Machine-learning estimates, not calculations

* molybdenite (molybdenum disulfide) (P63/mmc), substitutional tungsten impurity at the molybdenum site next to the iron interstitial (W(Mo)–Fe(i)): ML-hybrid DFT (HSE06) complex binding energy (Fermi energy at the conduction band edge, energy released on pairing) -0.05 eV
* α-Al2O3 (R-3c), Y on Al's site next to interstitial Ni: ML-predicted hybrid DFT (HSE06) complex binding energy (Y(Al)^{0} + Ni(i)^{+} -> (Y(Al)–Ni(i))^{+}, energy released on pairing) 0.21 eV